compound  method  remark  modulus of elasticity [GPa]
amorphous HfO<sub>2</sub>–Al<sub>2</sub>O<sub>3</sub>–SiO<sub>2</sub> (68.2 mol% HfO<sub>2</sub>, 11.7 mol% Al<sub>2</sub>O<sub>3</sub>, 20.1 mol% SiO<sub>2</sub>)  ML-r²SCAN+rVV10  a learned potential made the glass  133